These calculated values have been blurred a little, so none is exact

Formula, Symmetry, Case, Functional, Remark, Result
CuAu-I ordered InGaAs2, -, "1NN complex of the Zn_Ga substitutional defect with a single In vacancy, an ordered alloy", approximate HSE06, Zn_Ga–v_In(0) can rearrange into a lower defect; the host may rearrange around Zn_Ga–v_In(0); v_In can rearrange into a lower defect, binding energy (positive if they attract) (Zn_Ga(-1) + v_In(0) + h⁺ → Zn_Ga–v_In(0)) 0.79 eV
α-Al2O3, -, first-neighbour pair formed by an interstitial H atom and N at a site normally held by O, approximate HSE06, -, binding energy (positive if they attract) (N_O(+1) + H_i(+1) → N_O–H_i(+2)) 0.14 eV
β-Ga2O3, -, Be_Ga-Li_Ga pair, approximate HSE06, -, binding energy with the Fermi level at mid-gap -0.49 eV
wurtzite GaN, P63mc, nearest-neighbor pair of Li at a Ga site and Li substituting for Ga, approximate HSE06, the host may rearrange around Li_Ga–Li_Ga(0), binding energy of the pair in charge state 0 2.14 eV
wurtzite AlN, -, Zr_Al-N_i complex, approximate HSE06, -, binding energy of the complex formed via Zr_Al(+1) + N_i(0) → Zr_Al–N_i(+1) 0.35 eV
bixbyite In2O3, Ia-3, complex of substitutional Ge on the In site and one C atom in place of a host O atom at nearest-neighbour separation, approximate HSE06, -, charge-conserving binding energy for C_O(+2) + Ge_In(+1) → C_O–Ge_In(+3) 1.19 eV
beta-Si3N4, P63/m, B at a site normally held by Si and substitutional Mg on the Si site side by side, approximate HSE06, -, binding energy (Fermi level at mid-gap) -0.78 eV
monoclinic HfO2, -, Sc at a site normally held by Hf paired with a vacancy on the O sublattice at nearest-neighbour distance, approximate HSE06, -, "complex binding energy, Sc_Hf(-1) + v_O(+1) → Sc_Hf–v_O(0) 0.5 eV"
hexagonal La2O3, -, empty O lattice site adjacent to substitutional Zr on the La site, approximate HSE06, -, binding energy (positive if they attract) (Zr_La(-1) + v_O(-2) → Zr_La–v_O(-3)) 0.75 eV
monoclinic ZrO2, -, Ca at a site normally held by Zr immediately neighbouring substitutional N on the O site, approximate HSE06, -, binding energy of the pair in charge state +2 2.19 eV
c-Si, -, Sn_Si-Cr_i pair, approximate HSE06, -, equilibrium binding energy at mid-gap -0.13 eV
zinc-blende InP, F-43m, vacancy left by a missing In atom immediately neighbouring a single P vacancy, approximate HSE06, v_In can rearrange into a lower defect, pair binding energy at total charge 0 2.05 eV
diamond-cubic Ge, Fd-3m, Sb at a Ge site beside a N atom occupying a Ge site, approximate HSE06, -, neutral-state association energy 1.52 eV
4H-SiC, P63mc, B on C's site next to Mg on Si's site, approximate HSE06, B_C–Mg_Si can rearrange into a lower defect, energy released by the reaction B_C(-1) + Mg_Si(0) → B_C–Mg_Si(-1) 0.89 eV
zircon (ZrSiO4), -, Y_Zr-H_i complex, approximate HSE06, -, energy gain upon Y_Zr(-1) + H_i(-1) → Y_Zr–H_i(-2) -0.29 eV
C, Fd-3m, nearest-neighbour pair of N at a site normally held by C and Ge substituting for C, approximate HSE06, -, binding energy in the neutral charge state 1.49 eV
cubic Sc2O3, Ia-3, Zr atom occupying a Sc site paired with a vacancy on the O site, approximate HSE06, -, energy released by the reaction Zr_Sc(+1) + v_O(+1) → Zr_Sc–v_O(+2) -0.03 eV
Si2N2O, Cmc21, F_O-V_Si complex, approximate HSE06, F_O–v_Si(-3) may not be converged; the host may rearrange around v_Si(-2); v_Si can rearrange into a lower defect, binding energy (positive if they attract) (F_O(-1) + v_Si(-2) → F_O–v_Si(-3)) 4.94 eV
"Hf0.5Zr0.5O2 in hafnia's polar orthorhombic form, with Hf and Zr in alternate (001) planes", -, single Y atom replacing Hf and substitutional Sr on the Hf site side by side, approximate HSE06, the host may rearrange around Sr_Hf(+1), binding energy for Sr_Hf(+1) + Y_Hf(-1) → Sr_Hf–Y_Hf(0) 0.52 eV
zinc-blende GaP, F-43m, substitutional N on the P sublattice paired with O substituting for P, approximate HSE06, -, complex binding energy for total charge 0 0.26 eV
zinc-blende SiGe, F-43m, "P_Si substitution next to a missing Ge atom, an ordered alloy", approximate HSE06, P_Si–v_Ge(-1) can rearrange into a lower defect; P_Si(+1) can rearrange into a lower defect; v_Ge(-2) can rearrange into a lower defect, binding energy of the complex formed via P_Si(+1) + v_Ge(-2) → P_Si–v_Ge(-1) 1.56 eV
quartz-type GeO2, -, empty O lattice site in the first coordination shell of Hf occupying one Ge site, approximate HSE06, -, binding energy when E_F lies at the host's own trapped hole's level 1.28 eV
α-quartz SiO2, P3221, nearest-neighbour configuration of one S atom in place of a host O atom and one F atom in an interstitial position, approximate HSE06, F_i can rearrange into a lower defect, binding energy (positive if they attract) (between neutral defects) 1.61 eV
2H-MoS2, P63/mmc, Se in place of one S atom beside C on the S site, approximate HSE06, C_S–Se_S(-1) has its parts in two layers, fixed-charge binding energy for C_S(-1) + Se_S(0) → C_S–Se_S(-1) 0.1 eV